Estimates for ideal, clean interfaces

Formula; Method; Remark; W_sep [J/m^2]
P4/mmm FeNi(001) on Fd-3m LaRu2(100); ML-estimated r2SCAN+rVV10; -; 3.68
Sn-terminated Ti₂SnC(0001) (211 MAX type) covered by Rh(001); ML-estimated r2SCAN+rVV10; this method has passed no lab check, and failed one on pairs that react; 4.31
cubic TiN(100) grown on h-YInO₃(101̄0); ML-estimated r2SCAN+rVV10; this method failed a lab check: work of separation; 1.32
I4/mcm Mo5Si3(101) on I4/mcm V5Si3(101); ML-estimated r2SCAN+rVV10; -; 5.41
monoclinic TiO(201) grown on orthorhombic ScSi(010); ML-estimated r2SCAN+rVV10; -; 1.93
MgB-terminated MgB₂(101̄4) (aluminium diboride type) covered by Co(0001); ML-estimated r2SCAN+rVV10; this method has passed no lab check, and failed one on pairs that react; 3.16
I4/mmm MoSi2(001) on I4/mmm SrGa4(112); ML-estimated r2SCAN+rVV10; -; 2.09
cubic V₃Sn(111) grown on t-ZrO₂(101); ML-estimated r2SCAN+rVV10; this method failed a lab check: work of separation; 2.24
hexagonal LiPd(101̄1) grown on tetragonal PtS(110); ML-estimated r2SCAN+rVV10; this method failed a lab check: work of separation; 2.32
BeAl₂O₄(101) (olivine type) covered by Mo(110); ML-estimated r2SCAN+rVV10; this method failed a lab check: a work of adhesion's change between two substrates; 2.04
P63/mcm Y5Si3(0001) on P-3m1 Ta2C(0001); ML-estimated r2SCAN+rVV10; -; 3.76
tetragonal PdHg(101) grown on tetragonal Y₂BiO₂(103); ML-estimated r2SCAN+rVV10; -; 1.22